Learned estimates of DFT results

compound	space group	method	electron effective mass [m0]
C10H8I2Fe	C2/c	ML-r2SCAN+rVV10	6
SiFe₃(PO₄)₃	P1, no. 1	ML-r2SCAN+U	32
Y₂NBr₃	Pbcn, no. 60	ML-DFT (r2SCAN)	1.5
LiY₂SbO₆	P312, no. 149	ML-HSE06 with spin-orbit coupling where it matters, over all directions	0.6
UHSBr	R3m, no. 160	ML-r2SCAN+rVV10	6
LaRhTeS₆	C2/m, no. 12	ML-DFT (r2SCAN)	0.9
SnWO4	P21/c	ML-DFT (r2SCAN)	2.7
SrClBr	R3̄m, no. 166	ML-r2SCAN, without spin-orbit coupling	0.6
NaAgSnS₃	Cc, no. 9	ML-DFT (r2SCAN)	0.3
ordered Sn₀.₈₇₅Ge₁.₁₂₅O₃	R3, no. 146	ML-DFT (r2SCAN)	1.7
Ra3Cu2Zn2As4	I-4	ML-DFT (r2SCAN)	0.3
Mg2As3I	C2/c	ML-r2SCAN+rVV10	0.3